Task: estimate the ML-r2SCAN meta-GGA result for an isolated Sb solute atom in bcc niobium metal.
Answer: heat of solution from its element -1.06 eV

Q: What does ML-r2SCAN meta-GGA give for a neutral palladium monovacancy (V_{Pd}) in Mg3PdGa (space group Pm, No. 6) (Pd-rich)?
A: The formation energy is 2.06 eV.

Q: What does ML-r2SCAN meta-GGA give for Sr3MnN3 (space group P63/m)?
A: The formation energy is -0.87 eV per atom.

Task: estimate the ML-HSE06 + SOC result for a Si1−xGex (x = 0.9375)/GaAs0.625P0.3125Sb0.0625 heterostructure, pseudomorphic on Si0.25Ge0.75(001) (remark: this method failed a lab check).
Answer: hole barrier from the first layer into the second 0.53 eV

Task: estimate the ML-r2SCAN+rVV10 with HSE06 band edges result for the RuAl(110)/orthorhombic perovskite-type LaInO3(100) interface.
Answer: electron barrier 1.30 eV

Q: What does ML-r2SCAN meta-GGA give for SrCu9Au4 (space group P-31m, No. 162)?
A: The shear modulus is 32.8 GPa.

Q: What does ML-r2SCAN+rVV10 give for WSi2N4 monolayer in contact with Ti3C2Cl2?
A: The unrelaxed work of separation is 0.30 J/m².

Task: estimate the ML-r2SCAN and r2SCAN+rVV10 result for InSb3S6 (space group P21/m).
Answer: electronic permittivity 8.9

Q: What does ML-r2SCAN meta-GGA give for Li2Zr5N7 (space group C2/m, No. 12)?
A: The resistivity at 300 K is 81 μΩ cm.

Q: What does ML-r2SCAN meta-GGA give for NaBa2NiO4 (space group P4/mmm)?
A: The hole mass is 2.89 m_e.

Q: What does ML-r2SCAN meta-GGA give for Mn3Ir24Pt4W6 (space group P3m1, No. 156)?
A: The bulk modulus is 325 GPa.

Task: estimate the ML-DFT (PBEsol) result for CeZrSb (space group I4/mmm, No. 139).
Answer: resistivity at 300 K 51 μΩ cm

Task: estimate the ML-DFT (PBEsol) result for a (112)-oriented surface of Mo5Ga3 (space group I4/mcm, No. 140).
Answer: work function 4.30 eV

Q: What does ML-r2SCAN+rVV10 with HSE06 band edges give for rhombohedral NaYS2(0001) deposited on tetragonal TeO2(110)?
A: The valence offset (film less substrate) is 0.91 eV.

Task: estimate the ML-r2SCAN with HSE06 band edges result for fluorine incorporated on the oxygen sublattice (F_{O}) in Sc3O3(PO4) (space group R3m, No. 160) (remark: further charges may be stable).
Answer: transition level above valence band (+1/0) 5.48 eV

Q: What does ML-r2SCAN+rVV10 with HSE06 band edges give for PtTe2 monolayer in contact with VS2 (remark: this method failed a lab check)?
A: The electron barrier is 0.91 eV.